{"compound": "Ba8Mg16AlGa7Au8", "space_group": "No. 187", "method": "ML-r2SCAN meta-GGA", "stiffness matrix element C11 [GPa]": 67}
{"compound": "La3YN4", "space_group": "No. 158", "method": "ML-r2SCAN meta-GGA", "stiffness matrix element C11 [GPa]": 194}
{"compound": "Sc3Co2N", "space_group": "No. 213", "method": "ML-r2SCAN meta-GGA", "stiffness matrix element C11 [GPa]": 204}
{"compound": "BaRuSnP", "space_group": "No. 129", "method": "ML-r2SCAN meta-GGA", "stiffness matrix element C11 [GPa]": 142}
{"compound": "Mg13Sb9", "space_group": "No. 166", "method": "ML-r2SCAN+rVV10", "stiffness matrix element C11 [GPa]": 72}
{"compound": "CeNi2As2", "space_group": "I4/mmm", "method": "ML-r2SCAN meta-GGA", "stiffness matrix element C11 [GPa]": 195}
{"compound": "DyOs2", "space_group": "P63/mmc", "method": "ML-r2SCAN meta-GGA", "stiffness matrix element C11 [GPa]": 300}
{"compound": "Mg2IrO4", "space_group": "No. 12", "method": "ML-r2SCAN meta-GGA", "stiffness matrix element C11 [GPa]": 208}
{"compound": "ScTaNiSb3Te7", "space_group": "P21/m", "method": "ML-r2SCAN meta-GGA", "stiffness matrix element C11 [GPa]": 70}
{"compound": "NbPbSb", "space_group": "No. 129", "method": "ML-r2SCAN meta-GGA", "stiffness matrix element C11 [GPa]": 153}
{"compound": "Sb(NH3)(NH2)F2", "space_group": "P21/c", "method": "ML-r2SCAN+rVV10", "stiffness matrix element C11 [GPa]": 32}
{"compound": "Li2MgSiTe3Se", "space_group": "No. 8", "method": "ML-r2SCAN+rVV10", "stiffness matrix element C11 [GPa]": 52}